Estimates from a network trained on simulations for materials that may not exist (not calculations):

Lu₃Si₅/AlGaSb₂(001) contact by ML-r2SCAN => interface energy 0.4 J/m²
Rh/CdSe(0001̄) contact by ML-r2SCAN => interface energy 1.0 J/m²
Tl/CdS(0001) contact by ML-r2SCAN => interface energy 0.1 J/m²
NiZn/diamond(111) contact by ML-r2SCAN => interface energy 3.5 J/m²
Ca₂N/Si(110) contact by ML-r2SCAN => interface energy 0.1 J/m²
PdPb2 on AlGaN2(10-10) by ML-r2SCAN => interface energy 1.9 J/m²
Y₃Si₅/GaN(0001̄) contact by ML-r2SCAN => interface energy 0.3 J/m²
Sc5Si3 on AlGaN2(10-10) by ML-r2SCAN => interface energy -0.2 J/m²
PtAl₂/AlP(001) contact by ML-r2SCAN => interface energy 1.1 J/m²
WSi₂/ZnO(0001̄) contact by ML-r2SCAN => interface energy -0.2 J/m²
Ti₃Sb/β-Ga₂O₃(100) contact by ML-r2SCAN => interface energy -3.4 J/m²
RhBi/InAlAs₂(110) contact by ML-r2SCAN => interface energy 0.5 J/m²
Ca₅Au₂/CdSe(101̄0) contact by ML-r2SCAN => interface energy -2.5 J/m²
V₃Rh/GaN(101̄0) contact by ML-r2SCAN => interface energy 1.7 J/m²
NiSi/GaAs(110) contact by ML-r2SCAN => interface energy 1.3 J/m²
YB₁₂/F-terminated diamond(110) contact by ML-r2SCAN => interface energy -2.9 J/m²
LuSi on c-BN(001) by ML-r2SCAN => interface energy 3.0 J/m²
TiPt₈/CdS(101̄0) contact by ML-r2SCAN => interface energy 0.9 J/m²
Zr2Si on In2AsP(001) by ML-r2SCAN => interface energy -0.2 J/m²
YPt₂/GaP(100) contact by ML-r2SCAN => interface energy 0.4 J/m²
MgEr on Ge(001) by ML-r2SCAN => interface energy -1.7 J/m²
LaNi₃/ZnS(110) contact by ML-r2SCAN => interface energy -1.4 J/m²
YPb₂/ZnO(101̄0) contact by ML-r2SCAN => interface energy -2.4 J/m²
YB₁₂/F-terminated diamond(111) contact by ML-r2SCAN => interface energy -3.7 J/m²
IrSi/H-terminated diamond(100) contact by ML-r2SCAN => interface energy 2.1 J/m²
IrSi/CdS(0001) contact by ML-r2SCAN => interface energy 1.5 J/m²
MgLa on InP(001) by ML-r2SCAN => interface energy -2.2 J/m²
ZrBi/ZnO(0001̄) contact by ML-r2SCAN => interface energy -2.9 J/m²
VCoSi on H-terminated diamond(001) by ML-r2SCAN => interface energy 2.9 J/m²
Hf2Ga3 on GaP(001) by ML-r2SCAN => interface energy 0.7 J/m²
AuGa2 on BeTe(001) by ML-r2SCAN => interface energy 0.6 J/m²
VAu2 on 3C-SiC(001) by ML-r2SCAN => interface energy 1.3 J/m²